Approximate values: calculated results with some random noise added.

The rigid work of separation that approximate r²SCAN assigns to a Tl3In gate on amorphous HfO2 (remark: a learned potential made the glass) is about 0.7 J/m².
For crystalline TaWC2 on amorphous HfO2 with 7 O/nm² between them (remark: a learned potential made the glass), the rigid work of separation expected from approximate r²SCAN is about 2.5 J/m².
The predicted conduction band discontinuity ΔE_c (positive if higher in InAs) for F-43m InAs(110) on Fm-3m CaSe(100), using approximate r²SCAN+rVV10 with HSE06 band edges, is about -1.12 eV.
Turning to Al on Sc's site next to N on O's site in cubic Sc2O3 (Ia-3) (remark: Al_Sc–N_O(+5) can rearrange into a lower defect; the host may rearrange around Al_Sc–N_O(+5)), the approximate PBE0 (5+/4+) thermodynamic transition level above the valence band edge amounts to 0.69 eV.
For the HfSSe/MoTe2 vdW heterojunction (remark: this method failed a lab check: barrier for holes), the valence band discontinuity ΔE_v (positive if higher in MoTe2) at the approximate r²SCAN+rVV10 with HSE06 band edges level of theory is 0.8 eV.
At the approximate HSE06 (Ansatz, on a learned potential's structure, coarse mesh) level, the E_seg per defect for W Σ3(111) GB + H (interstitial, site 1) is -0.64 eV.
For the complex formed by substitutional gallium on the silicon site and substitutional boron on the silicon site in alpha-quartz SiO2, the (-/2-) thermodynamic transition level above the valence band edge at the approximate PBE0 level of theory is 4.4 eV.
Our approximate PBE0 estimate of the metastable (0/-) thermodynamic transition level above the valence band edge for the complex formed by hydrogen at an interstitial site and the silicon vacancy in Si2N2O (#36) (remark: the host may rearrange around v_Si–H_i(0); the host may rearrange around v_Si–H_i(-1); v_Si–H_i(0) may not be converged) is 2.4 eV.
The predicted ΔE_seg (bulk Si → interface) for Ge on (110) Si with In substitution for either Ge or Si at the interface (1.59 x 10^14 cm^-2), using approximate HSE, is about -0.43 eV.
Result for Al substituting for Ga or In at the In0.25Ga0.75N/GaN(0001) interface (2.85 x 10^14 cm^-2), approximate r²SCAN level, segregation energy from bulk In0.25Ga0.75N: about 0.01 eV.
With approximate HSE06+SOC, the valence band discontinuity ΔE_v (positive if higher in CdSe) for a CdSe/Hg0.625Cd0.375S0.8125Te0.1875 heterostructure on a (001) GaSb substrate is -0.3 eV.
Method: approximate HSE; property: E_m in the (0 0 1) plane; structure: the lithium–vacancy pair moving on the beryllium sublattice in wurtzite BeO (-3 charge state) (remark: The guest and the vacancy have formal charges of one sign, so they may repel, and be kept together only by the definition); value: 1.91 eV.
The approximate HSE data give the ΔE_seg (bulk Si → interface) for the Si0.5Ge0.5/Si(111) heterojunction with N on an interfacial Ge or Si site (1.95 x 10^14 cm^-2) (remark: another sort of site lies lower; the alloy is an ordered stand-in) as about -0.18 eV.
The approximate r²SCAN data give the binding energy E_b (Si_{B} (q = +1) + V_{B} (q = 0) -> (Si_{B}-V_{B}) (q = +1), isolated defects minus complex) for the complex formed by the boron vacancy and substitutional silicon on the boron site in c-BN as about 0.6 eV.
According to approximate r²SCAN, the minimum energy found with respect to the nearest pair for charge -2 and defect–defect distance 3.79 Å for the complex formed by substitutional nitrogen on the oxygen site and substitutional lithium on the zinc site in ZnGaInO4 (#10, long-range-ordered alloy) equals about -0.4 eV.
For the minimum energy found with respect to the nearest pair for charge -1 and defect–defect distance 3.89 Å for the complex formed by substitutional carbon on the silicon site and substitutional aluminum on the silicon site in beta-Si3N4, the approximate r²SCAN value is 0.37 eV.
Using approximate r²SCAN (VASP, relaxed), we find that the segregation energy E_seg from the bulk for In for Si in plane 3 (site 2, with 4 Si as neighbours) at a contact of amorphous Ti0.50Si0.50 on Si, sample 3 is about -1.40 eV.
Within approximate r²SCAN+rVV10 with HSE06 band edges, the conduction band discontinuity ΔE_c (positive if higher in PtSeS) for the PtSeS/HfSe2 vdW heterojunction comes to 0.32 eV.
